According to ML-DFT (r2SCAN), the largely disordered NbHf/ZrO2 interface, interfacial oxygen 2 nm⁻² (remark: a learned potential made the glass) has an unrelaxed interfacial separation energy per unit area of 4.13 J m-2. According to ML-DFT (r2SCAN), a HfGe2/InAlP2(110) Schottky contact has a specific interface energy γi of 0.45 J m-2. According to ML-DFT (r2SCAN), Ni4AuN in P4/m has an estimated energy gap of 0.00 eV. According to ML-r2SCAN+rVV10, Rh(110)/single-layer WSSe (Se side down) has an unrelaxed separation energy per unit area of 1.41 J m-2. At the ML-r2SCAN+rVV10 level, the (110) surface of InPC2 in I-42d shows a surface energy γ of 1.99 J m-2. According to ML-r2SCAN+rVV10, amorphous In0.41Si0.23Sn0.21Ga0.15O1.72 (remark: a learned potential made the glass) has a material density of 5.54 g cm⁻³. At the ML-DFT (r2SCAN) level, AsTe2 in C2 shows a r2SCAN electronic dielectric constant of 17.2. At the ML-r2SCAN+rVV10 with HSE06 band edges level, an indium-on-cadmium substitution in Cd3Se2S in Cc (growth conditions most conducive to defect formation) (remark: further charges may be stable) shows a formation energy (EF = Eg/2) of -0.49 eV.